Rough figures, taken from calculations and perturbed at random

At the approximate HSE06 level, the silicon vacancy paired with an extra, interstitial hydrogen atom in β-Si3N4 (remark: the host may rearrange around v_Si–H_i(+1); the host may rearrange around v_Si–H_i(0)) shows a transition level for +1/0 relative to the VBM of 0.31 eV.